Surrogate-model predictions

Compound; Theory; Remark; Work of separation [J/m²]
Mo₃B₂(110)/PtSn(101̄0) junction; surrogate r2SCAN+rVV10; -; 3
NdPt₂(110)/GdGaO₃(001) junction; surrogate r2SCAN+rVV10; this method failed a lab check: work of separation; 2.11
Ta₂B(101)/YbHg(110) junction; surrogate r2SCAN+rVV10; -; 2.62
DyH₂(111)/AgBr(110) junction; surrogate r2SCAN+rVV10; this method failed a lab check: work of separation; 1.28
PrOI(001)/BaMg₂Sb₂(0001) junction; surrogate r2SCAN+rVV10; -; 0.21
Ru₂B₃(101̄1)/Pt(111) junction; surrogate r2SCAN+rVV10; -; 4.56
Mo₂C(010)/CaMg₂Sb₂(0001) junction; surrogate r2SCAN+rVV10; this method failed a lab check: work of separation; 2.11
ZrAl₃(001)/Li(100) junction; surrogate r2SCAN+rVV10; -; 1.91
Mg(101̄0)/MoO₃(100) junction; surrogate r2SCAN+rVV10; this method failed a lab check: work of separation; 3.2
P63/mmc CuS(0001) on I41md NbAs(101); surrogate r2SCAN+rVV10; -; 2.56
MgCl₂(0001)/CrBr₃(0001) junction; surrogate r2SCAN+rVV10; -; 0.21
TbMg(110)/HfSi(001) junction; surrogate r2SCAN+rVV10; -; 2.14